These calculated values have been blurred a little, so none is exact.

Approximate HSE06 puts the migration barrier for 3D percolation for migration of the Zn interstitial in GaAs (q = 0) at 1.08 eV.
The short answer is that the approximate HSE06 migration barrier for 3D percolation for migration of the Ar interstitial in bixbyite Y2O3 (Ia-3, q = 0) is about 2.30 eV.
System: vanadium migration by the interstitial mechanism in Ge (Fd-3m, diamond-cubic, charge +1, unpaired electrons: 4); functional: approximate HSE06; migration barrier for 3D percolation: about 0.61 eV.
Within approximate HSE06, the migration barrier for 3D percolation for diffusion of O-site N via O vacancies in MgO (q = -1) comes to about 5.1 eV.
Going by approximate r2SCAN, the migration barrier for 3D percolation for diffusion of Ru-site Ti via Ru vacancies in Ru should be 2.31 eV.
The table lists the approximate r2SCAN migration barrier for 3D percolation for migration of the Pt interstitial in bixbyite Sc2O3 (Ia-3, q = 0) as about 1.31 eV.
Result for diffusion of Si-site As via Si vacancies in Si (q = -1, unpaired electrons: 2) (remark: If the spin changes on the way, to 0 unpaired electrons, the barrier in r2SCAN could be as low as 1.15 eV; If the spin changes on the way, to 0 unpaired electrons, the barrier in HSE06 could be as low as 1.19 eV), approximate r2SCAN level, migration barrier for 3D percolation: 1.86 eV.
The approximate HSE06 data give the migration barrier for 3D percolation for migration of the Ta interstitial in zinc-blende ZnS (F-43m, q = +4, unpaired electrons: 1) (remark: In r2SCAN a form with the displaced host atom further from the guest, or the host further rearranged, lies up to 0.2 eV below the lowest compact form) as about 0.56 eV.
We consider migration of the He interstitial in hexagonal La2O3 (P-3m1, q = 0) (remark: The lowest form's or the saddle's largest moves, in the smaller cell and then in HSE06, add up to over 0.8 Å, so HSE06's value is less sure), for which the approximate HSE06 barrier to migration along the (0 0 1) plane is 0.71 eV.
Using approximate r2SCAN, we find that the migration barrier for 3D percolation for Sn migration by the interstitial mechanism in AlAs (F-43m, zinc-blende, charge +2) is about 1.57 eV.
